Machine-learning estimates, not calculations

With surrogate r2SCAN+rVV10, we obtain for the PtSi(111) (MnP structure)/Al(111) interface (remark: this method has passed no lab check, and failed one on pairs that react) a work of separation of 2.51 J/m².
Calculations on R32 Ni3Se2(10-11) on Fm-3m VN(100) with surrogate r2SCAN+rVV10 yield a work of separation of 1.13 J/m².
With surrogate r2SCAN+rVV10, we obtain for Pnma TiSi(110) on Fm-3m Cs2PtCl6(110) (remark: this method failed a lab check: work of separation) a work of separation of 1.14 J/m².
Calculations on a B2 TiTc(100)/CsCl-type SmRh(100) stack with surrogate r2SCAN+rVV10 yield a work of separation of 4.75 J/m².
Calculations on Fm-3m ZrB12(111) on F-43m YNiSb(100) with surrogate r2SCAN+rVV10 (remark: this method failed a lab check: work of separation) yield a work of separation of 3.09 J/m².
Calculations on a hexagonal TaB2(0001)/tetragonal MgF2(100) stack with surrogate r2SCAN+rVV10 (remark: this method failed a lab check: work of separation) yield a work of separation of 0.65 J/m².
With surrogate r2SCAN+rVV10, we obtain for Os(0001) on LiNbO3(11−20) (lithium niobate structure) (remark: this method failed a lab check: a work of adhesion's change between two substrates) a work of separation of 1.49 J/m².
Calculations on an orthorhombic SnS(100)/SiC(110) [F-43m] stack with surrogate r2SCAN+rVV10 yield a work of separation of 1.52 J/m².